Estimated by a model fitted to DFT

According to ML-estimated r2SCAN+rVV10, YNi$_{2}$ (110) [Fd$\bar{3}$m] deposited on Na (110) [Im$\bar{3}$m] has a work of separation (WoS) of 1.3 J/m².

According to ML-estimated r2SCAN+rVV10, V (100) [Im$\bar{3}$m] deposited on CaTi$_{2}$O$_{4}$ (010) [Cmcm] has a work of separation (WoS) of 3.2 J/m².

According to ML-estimated r2SCAN+rVV10, ZrO$_{2}$ (110) [Fm$\bar{3}$m] deposited on BaI$_{2}$ (100) [Pnma] has a work of separation (WoS) of 0.4 J/m².

At the ML-estimated r2SCAN+rVV10 level, F-43m BN(110) on P42/mmc PtS(101) shows a work of separation (WoS) of 0.7 J/m².

According to ML-estimated r2SCAN+rVV10, Re(0001) on NiGe(210) (MnP structure) (remark: this method has passed no lab check, and failed one on pairs that react) has an interfacial cleavage energy of 3.2 J/m².

According to ML-estimated r2SCAN+rVV10, the Ta (110)–MoO$_{3}$ (100) (molybdite type) interface (remark: this method failed a lab check: a work of adhesion's change between two substrates) has an interfacial cleavage energy of 3.4 J/m².

At the ML-estimated r2SCAN+rVV10 level, P3121 BiPO4(10-10) on F-43m GaAs(110) shows a work of separation (WoS) of 0.4 J/m².

At the ML-estimated r2SCAN+rVV10 level, VN (100) [Fm$\bar{3}$m] deposited on YbSi$_{2}$ (11$\bar{2}$1) [P6/mmm] shows a work of separation (WoS) of 1.3 J/m².

According to ML-estimated r2SCAN+rVV10, LaH$_{2}$ (111) [Fm$\bar{3}$m] deposited on V$_{2}$O$_{5}$ (001) [P2$_{1}$/m] (remark: this method failed a lab check: work of separation) has a work of separation (WoS) of 3.8 J/m².

At the ML-estimated r2SCAN+rVV10 level, Zr$_{5}$Al$_{3}$C (0001) [P6$_{3}$/mcm] deposited on GeTe (111) [Fm$\bar{3}$m] (remark: this method failed a lab check: work of separation) shows a work of separation (WoS) of 2.5 J/m².

At the ML-estimated r2SCAN+rVV10 level, KSnAs (10$\bar{1}$0) [P6$_{3}$mc] deposited on InAs (110) [F$\bar{4}$3m] shows a work of separation (WoS) of 0.7 J/m².

At the ML-estimated r2SCAN+rVV10 level, ScTe (10$\bar{1}$3) [P6$_{3}$/mmc] deposited on NaHoS$_{2}$ (0001) [R$\bar{3}$m] (remark: this method failed a lab check: work of separation) shows a work of separation (WoS) of 0.9 J/m².

At the ML-estimated r2SCAN+rVV10 level, C2/c Cu6Sn5(110) on P63/mmc MoS2(0001) (remark: this method failed a lab check: work of separation) shows a work of separation (WoS) of 0.6 J/m².

At the ML-estimated r2SCAN+rVV10 level, Mg (0001) [P6$_{3}$/mmc] deposited on Zn (0001) [P6$_{3}$/mmc] shows a work of separation (WoS) of 1.2 J/m².

According to ML-estimated r2SCAN+rVV10, HoTl (110) [Pm$\bar{3}$m] deposited on Cu$_{6}$Sn$_{5}$ (001) [C2/c] has a work of separation (WoS) of 2.3 J/m².

According to ML-estimated r2SCAN+rVV10, YSi$_{2}$ (001) [I4$_{1}$/amd] deposited on HfPdSn (100) [F$\bar{4}$3m] (remark: this method failed a lab check: work of separation) has a work of separation (WoS) of 2.5 J/m².

At the ML-estimated r2SCAN+rVV10 level, Gd$_{2}$BiO$_{2}$ (101) [I4/mmm] deposited on Ti$_{2}$GaC (0001) [P6$_{3}$/mmc] shows a work of separation (WoS) of 2.9 J/m².

At the ML-estimated r2SCAN+rVV10 level, CuAu$_{3}$ (111) [Pm$\bar{3}$m] deposited on TlAgTe (101) [Pnma] (remark: this method failed a lab check: work of separation) shows a work of separation (WoS) of 1.1 J/m².

According to ML-estimated r2SCAN+rVV10, SrRuO$_{3}$ (100) [Pnma] deposited on V$_{2}$AlC (0001) [P6$_{3}$/mmc] has a work of separation (WoS) of 3.7 J/m².

At the ML-estimated r2SCAN+rVV10 level, LaCu$_{2}$ (0001) [P6/mmm] deposited on GeTe (111) [Fm$\bar{3}$m] (remark: this method failed a lab check: work of separation) shows a work of separation (WoS) of 1.6 J/m².

According to ML-estimated r2SCAN+rVV10, YSi (001) [Cmcm] deposited on TaB (010) [Cmcm] has a work of separation (WoS) of 3.3 J/m².

At the ML-estimated r2SCAN+rVV10 level, TaO$_{2}$ (110) [P4$_{2}$/mnm] deposited on Cu$_{2}$ZnSiTe$_{4}$ (110) [I$\bar{4}$2m] (remark: this method failed a lab check: work of separation) shows a work of separation (WoS) of 0.9 J/m².

At the ML-estimated r2SCAN+rVV10 level, TbMg (100) [Pm$\bar{3}$m] deposited on Ir$_{2}$P (111) [Fm$\bar{3}$m] shows a work of separation (WoS) of 4 J/m².

At the ML-estimated r2SCAN+rVV10 level, PrCd (100) [Pm$\bar{3}$m] deposited on WB (001) [I4$_{1}$/amd] shows a work of separation (WoS) of 3.1 J/m².

At the ML-estimated r2SCAN+rVV10 level, PbCl$_{2}$ (100) [Pnma] deposited on FeF$_{2}$ (001) [P4$_{2}$/mnm] shows a work of separation (WoS) of 0.7 J/m².

At the ML-estimated r2SCAN+rVV10 level, NbN (10$\bar{1}$0) [P$\bar{6}$m2] deposited on CdF$_{2}$ (110) [Fm$\bar{3}$m] (remark: this method failed a lab check: work of separation) shows a work of separation (WoS) of 1 J/m².

At the ML-estimated r2SCAN+rVV10 level, P21/c Pd7Se2(001) on Fm-3m SrO(100) (remark: this method failed a lab check: work of separation) shows a work of separation (WoS) of 0.9 J/m².

At the ML-estimated r2SCAN+rVV10 level, P6222 NbSi2(10-10) on Pm-3m PaIr3(110) shows a work of separation (WoS) of 4.9 J/m².

At the ML-estimated r2SCAN+rVV10 level, InGaP$_{2}$ (112) [P$\bar{4}$m2] [zincblende (110)] deposited on CuInS$_{2}$ (110) [I$\bar{4}$2d] shows a work of separation (WoS) of 1.5 J/m².

At the ML-estimated r2SCAN+rVV10 level, I-42m Cu2ZnGeSe4(101) on Pm-3m KTaO3(110) shows a work of separation (WoS) of 0.8 J/m².

According to ML-estimated r2SCAN+rVV10, Ag (111) [Fm$\bar{3}$m] deposited on AgCoO$_{2}$ (0001) [P6$_{3}$/mmc] (remark: this method failed a lab check: work of separation) has a work of separation (WoS) of 2.1 J/m².

According to ML-estimated r2SCAN+rVV10, CaTi$_{2}$O$_{4}$ (021) [Cmcm] deposited on TiH$_{2}$ (101) [I4/mmm] has a work of separation (WoS) of 2.5 J/m².